ML estimates for known or invented materials (not calculations)

Calculations on YMg3(AsO4)(SO4)3 (P-4m2, tetragonal) with ML-r2SCAN yield a high-frequency dielectric constant of 2.68.

With ML-r²SCAN+U, we obtain for Hg3CdFe4O14 (R-3m) an E_f of -0.93 eV atom⁻¹.

Calculations on MgMo3S4 (P-1) with ML-r²SCAN+rVV10 yield an effective mass of holes of 1.95 m_0.

Calculations on Na2LiScCl6 (R3) with ML-r2SCAN yield an electronic contribution to the dielectric constant from r2SCAN of 2.79.

Calculations on SnO monolayer on an Al(110) electrode with ML-r²SCAN+rVV10 yield a work of separation without relaxation of 0.63 J/m².

Calculations on a NiAl(110) coating on TiO2(001) (anatase structure) with ML-r²SCAN+rVV10 with HSE06 band edges yield an n-type SBH of 0.11 eV.

Calculations on the (110) surface of CdSiAsP (I212121) with ML-r2SCAN yield an ionization energy of 5.55 eV.

Calculations on Si0.9375Sn0.0625/Si0.59375Ge0.40625 on Si(001) with ML-HSE06+SOC (remark: this method failed a lab check) yield a ΔEv (first layer relative to the second layer) of -0.16 eV.